According to an ML model of the study of a defect (r²SCAN, against HSE06's band edges), Mn on Th's site in Th2Se5 (Pbcn) (remark: further charges may be stable) has a ΔH_f of the defect at E_F = E_VBM + E_g/2 in its most favorable growth limit of 1.0 eV. At the ML-r²SCAN with HSE06 band edges level, an Ag-site vacancy in AgLiAt2 (P-42_1m, #113) (in the growth environment that most promotes this defect) (remark: further charges may be stable) shows an energy of defect formation with the Fermi level at the gap centre of 0.0 eV.